{"compound": "PuBPb2O6", "space_group": "Amm2, No. 38", "method": "ML-hybrid DFT (HSE06)", "estimated band gap Eg [eV]": 2.8}
{"compound": "cesium zinc mercury antimonide Cs3ZnHg2Sb3", "space_group": "I4/mmm, No. 139", "method": "ML-hybrid DFT (HSE06)", "estimated band gap Eg [eV]": 0.7}
{"compound": "potassium nickel silver bromide K2NiAg3Br7", "space_group": "P-1, No. 2", "method": "ML-hybrid DFT (HSE06)", "estimated band gap Eg [eV]": 2.6}
{"compound": "B3N2", "space_group": "I-43d, No. 220", "method": "ML-hybrid DFT (HSE06)", "estimated band gap Eg [eV]": 0.7}
{"compound": "RbAgCeBr6", "space_group": "P63/mmc", "method": "ML-hybrid DFT (HSE06)", "estimated band gap Eg [eV]": 1.7}
{"compound": "CaGe2I6", "space_group": "P-31m, No. 162", "method": "ML-G0W0 with spin-orbit coupling", "estimated band gap Eg [eV]": 3.3}
{"compound": "Ca11H15Br2NO2", "space_group": "P21, No. 4", "method": "ML-hybrid DFT (HSE06)", "estimated band gap Eg [eV]": 4.1}
{"compound": "CrSe2O6F2", "space_group": "P-3, No. 147", "method": "ML-GW (G0W0@r²SCAN)", "estimated band gap Eg [eV]": 2.8}
{"compound": "cobalt aluminum boride Co2AlB", "space_group": "P4/mmm, No. 123", "method": "ML-hybrid DFT (HSE06)", "estimated band gap Eg [eV]": 0.0}
{"compound": "Y3MgIn2 intermetallic", "space_group": "Cmmm, No. 65", "method": "ML-HSE06 with spin-orbit coupling", "estimated band gap Eg [eV]": 0.0}
{"compound": "Pd(NO3)2 (palladium nitrate)", "space_group": "P21/c, No. 14", "method": "ML-hybrid DFT (HSE06)", "estimated band gap Eg [eV]": 3.5}
{"compound": "Y3SbTe3", "space_group": "R3c, No. 161", "method": "ML-hybrid DFT (HSE06)", "estimated band gap Eg [eV]": 0.8}